ML-DFT-r2SCAN predicts that CaGe(SO4)3 (R3c) has a largest longitudinal piezoelectric charge coefficient of 3.3 pC/N.
ML-r2SCAN+rVV10 predicts that HfRuF8 (C2/m) has a magnetic moment per atom of 0.000 μB per atom.
ML-r2SCAN+rVV10 shifted to the HSE06 gap gives ZnGe$_{2}$P$_{2}$ (#5) an α$_{dir}$(589 nm) of 8.3 per μm.
ML-DFT-r2SCAN predicts that the (0001) surface of Co2Ga2Sn (P-3m1) has a directionally averaged tensile surface stress of 2.70 N/m.